monoclinic calcium molybdate in C2/m, hydrogen interstitial defect (H_i) by ML-r2SCAN with HSE06 band edges (remark: further charges may be stable) → (0/-1) defect level above the top of the valence band 4.91 eV
ErPdGa in Pnma, (110) surface by ML-r2SCAN meta-GGA → surface energy σ 1.40 J/m²